Approximate values from a learned model for known or invented materials (not simulated directly)

interface of KNbO₃ with SrTi₀.₇₅Zr₀.₂₅O₃, pseudomorphic on KTa₀.₅Nb₀.₅O₃(001) by an ML model of a dielectric-dependent hybrid with spin–orbit coupling (remark: this method failed a lab check) → valence band offset (KNbO₃ relative to SrZr₀.₂₅Ti₀.₇₅O₃) 0.05 eV
β-Al0.75Ga1.25O3/β-Al1.25In0.25Ga0.5O3 on β-Al0.25In0.25Ga1.5O3(010) by an ML model of a dielectric-dependent hybrid with spin–orbit coupling (remark: this method failed a lab check) → valence band offset (β-Al₀.₇₅Ga₁.₂₅O₃ relative to β-Al₁.₂₅In₀.₂₅Ga₀.₅O₃) 0.17 eV
interface of KNb₀.₇₅Ta₀.₂₅O₃ with YInO₃, pseudomorphic on KNbO₃(001) by an ML model of a dielectric-dependent hybrid with spin–orbit coupling (remark: this method failed a lab check) → valence band offset (KTa₀.₂₅Nb₀.₇₅O₃ relative to YInO₃) -0.02 eV
K0.5Ag0.5Ta0.75Nb0.25O3/SrTiO3 on SrTiO3(001) by an ML model of a dielectric-dependent hybrid with spin–orbit coupling (remark: this method failed a lab check) → valence band offset (K₀.₅Ag₀.₅Ta₀.₇₅Nb₀.₂₅O₃ relative to SrTiO₃) 0.07 eV
interface of AgSb₀.₂₅Ta₀.₇₅O₃ with KNbO₃, pseudomorphic on SrTiO₃(001) by an ML model of a dielectric-dependent hybrid with spin–orbit coupling (remark: this method failed a lab check) → valence band offset (AgTa₀.₇₅Sb₀.₂₅O₃ relative to KNbO₃) 0.45 eV
interface of Sr₀.₅Ba₀.₅TiO₃ with Y₀.₅La₀.₅ScO₃, pseudomorphic on PrScO₃(001) by an ML model of a dielectric-dependent hybrid with spin–orbit coupling (remark: this method failed a lab check) → valence band offset (Ba₀.₅Sr₀.₅TiO₃ relative to La₀.₅Y₀.₅ScO₃) 0.42 eV
interface of β-Al₀.₂₅In₀.₅Ga₁.₂₅O₃ with β-AlGa₀.₇₅In₀.₂₅O₃, pseudomorphic on β-Al₁.₂₅Ga₀.₇₅O₃(010) by an ML model of a dielectric-dependent hybrid with spin–orbit coupling (remark: this method failed a lab check) → valence band offset (β-Al₀.₂₅In₀.₅Ga₁.₂₅O₃ relative to β-AlIn₀.₂₅Ga₀.₇₅O₃) 0.28 eV
interface of β-AlGaO₃ with β-Ga₁.₅In₀.₅O₃, pseudomorphic on β-Ga₂O₃(010) by an ML model of a dielectric-dependent hybrid with spin–orbit coupling (remark: this method failed a lab check) → valence band offset (β-AlGaO₃ relative to β-In₀.₅Ga₁.₅O₃) -0.05 eV